Approximate values from a learned model for possibly hypothetical materials (not calculations).

| crystal | space group | system | theory | remark | result |
|---|---|---|---|---|---|
| cubic Ag₃SbO₃ | No. 217 | substitutional chlorine on the oxygen site | ML-HSE06 | further charges may be stable | (+/0) thermodynamic transition level above the valence band edge 1.41 eV |
| Ga₀.₅₆₂₅In₀.₄₃₇₅Sb/Hg₀.₁₈₇₅Zn₀.₅Mg₀.₃₁₂₅S₀.₁₈₇₅Te₀.₈₁₂₅ interface (substrate: GaSb(001)) | - | - | ML-HSE06 + SOC | this method failed a lab check | conduction-band edge of Hg₀.₁₈₇₅Zn₀.₅Mg₀.₃₁₂₅S₀.₁₈₇₅Te₀.₈₁₂₅ above that of In₀.₄₃₇₅Ga₀.₅₆₂₅Sb 0.24 eV |
| a-HfAlOxNy (Hf:Al = 62:38, O:N = 53:47) | - | - | ML-r²SCAN+rVV10 | a learned potential made the glass | formation energy -2.57 eV/atom |
| orthorhombic CaPbZr₂O₆ | No. 26 | (100) slab, from the bulk band edges | ML-r2SCAN | - | ionization potential (IP) 5.23 eV |
| SrAl2C2 | P-3m1 | - | ML-r2SCAN | - | effective mass of electrons 0.36 m_0 |
| interface between Pt(111) and B-terminated W₂B(001) | - | - | ML-r²SCAN+rVV10 | this method failed a lab check | W_sep 4.48 J/m² |
| triclinic Cu₁₁Ta₆O₂₆ | No. 2 | - | ML-r²SCAN+U | - | elastic shear modulus 54 GPa |
| alpha-tungsten | - | Ni in dilute solid solution | ML-r2SCAN | - | impurity solution energy relative to its pure element 1.28 eV |
| hexagonal Ca₃Nb₂Al₃ | No. 194 | - | ML-r2SCAN | - | estimated bandgap 0.00 eV |
| Ca2SiPd6 | P6/mmm | - | ML-r2SCAN | - | ωp 4.11 eV |
| orthorhombic V₂O | No. 58 | - | ML-r2SCAN | - | estimated bandgap 0.00 eV |
| monoclinic ZnIn₈Bi₂ | No. 12 | - | ML-r2SCAN | - | ωp 5.56 eV |
| monoclinic Na₂Ta₃Br₉ | No. 12 | - | ML-HSE06 | - | estimated bandgap 1.68 eV |
| tetragonal Ti₃TaFe₈ | No. 127 | (310) slab | ML-BEEF-vdW, on RPBE's structures | - | S adsorption energy (BEEF-vdW) -3.15 eV |
| CdS/Ga₀.₄₃₇₅Al₀.₅₆₂₅P interface (substrate: GaAs(001)) | - | - | ML-HSE06 + SOC | this method failed a lab check | conduction-band edge of Al₀.₅₆₂₅Ga₀.₄₃₇₅P above that of CdS 0.61 eV |
| InGeAsO6 | P312 | - | ML-HSE06, on the structure from r²SCAN | - | high-frequency dielectric constant ε∞ 3.73 |